A fitted model's guesses for materials that may not exist (not first-principles results):

With ML-DFT (r2SCAN), we obtain for intermetallic Sc4NiCu (P4/mmm) a bulk modulus of 75 GPa.